Surrogate-model predictions

ML-predicted hybrid DFT (HSE06) predicts that substitutional manganese on the magnesium site next to a vacancy on the oxygen sublattice in MgO has a pairing energy (neutral defects, energy cost of separating the pair) of 0.37 eV.
estimated hybrid DFT (HSE06) gives an interstitial potassium atom next to the nitrogen self-interstitial in AlN a pairing energy (EF = Ev + Eg/2, energy cost of separating the pair) of 1.23 eV.
ML-hybrid DFT (HSE06) predicts that chlorine interstitial migration in Ge (1- charge state) has a migration barrier of 1.24 eV.
ML-hybrid DFT (HSE06) predicts that Ni on La's site next to Zn on La's site in hexagonal La2O3 (P-3m1) has a pairing energy ((Ni_{La}–Zn_{La})⁺¹ formed from Ni_{La}⁺¹ + Zn_{La}⁰, energy cost of separating the pair) of 0.63 eV.
ML-hybrid DFT (HSE06) predicts that substitutional rhenium on the gallium site next to substitutional yttrium on the gallium site in GaN (remark: shallow levels aren't counted) has a double donor level (+2/+1) above Ev of 1.61 eV.
ML-estimated hybrid DFT (HSE06) predicts that substitutional titanium on the indium site next to a vacancy on the indium sublattice in InP (remark: shallow levels aren't counted) has a double acceptor level (-1/-2) above Ev of 0.71 eV.
estimated hybrid DFT (HSE06) predicts that substitutional boron on the silicon site next to substitutional nitrogen on the germanium site in zinc-blende SiGe (F4̄3m) (an ordered alloy) (remark: shallow levels aren't counted) has an acceptor level (0/-1) below Ec of 0.35 eV.
estimated hybrid DFT (HSE06) gives substitutional arsenic on the oxygen site next to an interstitial nitrogen atom in ferroelectric orthorhombic HfO₂ a pairing energy (EF = Ev + Eg/2, energy cost of separating the pair) of 0.43 eV.
ML-predicted hybrid DFT (HSE06) gives substitutional carbon on the tellurium site next to substitutional iodine on the tellurium site in CdTe a pairing energy ((C_{Te}–I_{Te})⁺¹ formed from C_{Te}⁰ + I_{Te}⁺¹, energy cost of separating the pair) of 0.27 eV.
ML-predicted hybrid DFT (HSE06) gives Fe on Zr's site next to Nb on Zr's site in monoclinic ZrO2 (P21/c) (remark: shallow levels aren't counted) a triple acceptor level (-2/-3) above Ev of 4.83 eV.
ML-estimated hybrid DFT (HSE06) gives a substitutional bismuth atom next to a substitutional fluorine atom in Si (remark: shallow levels aren't counted) an acceptor level (0/-1) below Ec of 0.07 eV.
estimated hybrid DFT (HSE06) gives substitutional nitrogen on the sulfur site next to an interstitial beryllium atom in tungstenite (WS₂) (P6₃/mmc) a pairing energy (p-type limit, EF = Ev, energy cost of separating the pair) of 2.18 eV.